README: all listed values are machine-learned estimates of what the stated method would give and should not be cited as calculations or measurements. Some random noise has been added.

The interfacial segregation energy obtained with ML-r2SCAN for one C atom in place of a host Si atom placed at the Zn-on-Si(001) interface (remark: an idealized interface) is -0.3 eV.
With ML-r2SCAN, the best-site segregation energy for Pt at an interstitial site at the boundary between Ge(001) and a film of ZrGe2 (remark: an idealized interface) is -2.5 eV.
Entry for Mg occupying one Si site at an interface site in the LaIr2/SiGe(001) stack (remark: an idealized interface): ML-r2SCAN segregation energy = -2.55 eV.
The short answer is that the ML-r2SCAN best-site segregation energy (interface minus semiconductor interior) for the Pd/Si(111) heterointerface hosting P at a site normally held by Si (remark: an idealized interface) is about -1.0 eV.
Going by ML-r2SCAN, the interfacial segregation energy for a single vanadium interstitial at the boundary between SiGe(001) and a film of amorphous Al0.9Mg0.1O1.45 (remark: an idealized interface; a learned potential made the glass) should be -2.2 eV.
The predicted interface segregation energy (lowest-energy interface site minus semiconductor bulk site) for Zn at a site normally held by Si at the LaGa2 (relaxed from COD 8101139)/Si(001) interface (remark: an idealized interface), using ML-r2SCAN, is -2.3 eV.
For a system consisting of CaGe on Ge(110) with S at an interstitial site at the interface (remark: an idealized interface), the ML-r2SCAN interface segregation energy (lowest-energy interface site minus semiconductor bulk site) is -2.9 eV.
If ML-r2SCAN is used for the Y2C (relaxed from COD 1531888)/Si(001) heterointerface hosting substitutional Zn (remark: an idealized interface), the resulting interface segregation energy (referenced to the dopant inside the semiconductor, negative if the best interface site attracts it) is about -1.8 eV.
Evaluating the segregation energy (final minus initial energy as the dopant leaves the semiconductor interior for the best interface site) for the K/Si(001) heterointerface hosting interstitial Nb (remark: an idealized interface) with ML-r2SCAN gives -0.2 eV.
The ML-r2SCAN functional places the interface segregation energy (lowest-energy interface site minus semiconductor bulk site) for an interface between Lu and Si(111) containing the Na_i defect (remark: an idealized interface) at -0.7 eV.
